# Output of a DFT surrogate for real and hypothetical materials

| crystal | space group | system | method | remark | result |
|---|---|---|---|---|---|
| Ag$_{2}$BaS$_{2}$(10$\bar{1}$1)/MgO(100) interface, fit 2 | - | - | ML-r²SCAN+rVV10 | this method failed a lab check | work of separation 0.6 J/m² |
| CuCdCr4S8 | F-43m | (111) surface | ML-RPBE | - | adsorption energy of N by RPBE 1.0 eV |
| InGaAs (In content 87.5%)/AlAsP (P content 12.5%) interface, pseudomorphic on InP(001) | - | - | ML-HSE06 + spin-orbit coupling | this method failed a lab check | hole barrier from the first layer into the second 0.5 eV |
| tellurium in ruthenium at 650 K | - | - | ML-r²SCAN | - | free energy of segregation to grain boundaries -1.0 eV |
| RhTi on amorphous Al2O3 | - | - | ML-r²SCAN | a learned potential made the glass | unrelaxed work of separation 2.6 J/m² |
| Sr9Zr3Sc2Fe6O29 | R3 | - | ML-r²SCAN | - | bulk modulus 156 GPa |
| CrVO$_{2}$(OH)$_{2}$ | P2$_{1}$/c | - | ML-r²SCAN+rVV10 | - | mean lattice thermal conductivity with one isotope of each element at 300 K by the Boltzmann equation in r2SCAN 33 W/(m K) |
| CaYRhPt(110) surface | P4mm | - | ML-r²SCAN | - | surface energy 1.1 J/m2 |
| BaCa$_{8}$FeRh$_{4}$ | Fmmm | - | ML-r²SCAN | - | plasma frequency 2.1 eV |
| film of Mg(0001) on ZnF$_{2}$(110) | - | - | ML-r²SCAN+rVV10 | this method failed a lab check | work of separation 1.1 J/m² |
| GaP$_{5}$O$_{14}$ | C2/c | Cl$_\text{O}$ | ML-HSE | further charges may be stable | transition level above valence band (0/-1) 4.4 eV |
| ZnTaWN$_{3}$ | R3m | - | ML-r²SCAN | - | mean linear thermal expansion at 300 K 6 ppm/K |
| Cu$_{2}$O(111) grown on InGaP$_{2}$(001) [zincblende (100)] | - | - | ML-r²SCAN+rVV10 with HSE06 band edges | - | valence offset (film less substrate) -0.2 eV |
| Ti$_{4}$Co(001) surface | C2/m | - | ML-r²SCAN | - | work function 3.6 eV |
| Sn$_{2}$Na$_{2}$O$_{5}$ | Ima2 | - | ML-r²SCAN | - | shear modulus 51 GPa |
| InGaP (In content 43.75%)/Al$_{0.875}$Ga$_{0.125}$As$_{0.75}$P$_{0.25}$ interface, pseudomorphic on InP(110) | - | - | ML-HSE06 + spin-orbit coupling | this method failed a lab check | electron barrier from the first layer into the second 0.3 eV |
| Pt$_{2}$B(0001)/CoF$_{2}$(100) interface, fit 2 | - | - | ML-r²SCAN+rVV10 | this method failed a lab check | work of separation 0.8 J/m² |
| BaMnCdTe$_{2}$F$_{2}$ | Aea2 | - | ML-r²SCAN+rVV10 | - | formation energy -2.1 eV/atom |
| amorphous Ti55Si45 oxide | - | - | ML-r²SCAN+rVV10 | a learned potential made the glass | density 3.0 g/cm³ |
| Y5Sn3 on Ga2AsP(001) | - | - | ML-r²SCAN | - | interface energy -0.9 J/m² |
| Y2Mg5Sc3Mn5S20 | Pna21 | - | ML-r²SCAN | - | mean lattice thermal conductivity with one isotope of each element at 300 K by the Boltzmann equation in r2SCAN 1.6 W/(m K) |
| Mg$_{3}$AgSb$_{3}$ | P2$_{1}$ | - | ML-r²SCAN+rVV10 | - | bulk modulus 48 GPa |
| LaGa9Sb3 | I4/mmm | - | ML-r²SCAN | - | shear modulus 13 GPa |
| NaCuF$_{6}$ | R$\bar{3}$ | - | ML-r²SCAN and HSE06 | - | static dielectric constant 5.3 |
| LiTaP$_{3}$ | P$\bar{3}$ | - | ML-r²SCAN+rVV10 | - | bulk modulus 68 GPa |
| Cu(111) contact to 1L WSSe (S side down) | - | - | ML-r²SCAN+rVV10 | - | unrelaxed work of separation 0.8 J/m² |
| Y$_{3}$MgRh$_{4}$ | R$\bar{3}$m | - | ML-r²SCAN | - | shear modulus 45 GPa |
| Y$_{3}$Rh$_{7}$Zn$_{2}$ | R$\bar{3}$m | - | ML-r²SCAN | - | resistivity at 300 K 62 μΩ cm |
| K$_{2}$HgTeI$_{2}$ | C2 | - | ML-r²SCAN+rVV10 | - | predicted band gap 2.2 eV |
| MgAl$_{2}$SiN$_{4}$(210) surface | Pc | - | ML-r²SCAN | - | surface energy 2.3 J/m2 |
| NaLaSn$_{2}$Se$_{4}$(101) surface | P2/m | - | ML-r²SCAN+rVV10 | - | ionization potential 4.4 eV |
| Zn$_{3}$ZrF$_{10}$ | Cmcm | - | ML-r²SCAN | - | electron effective mass 1.0 m_e |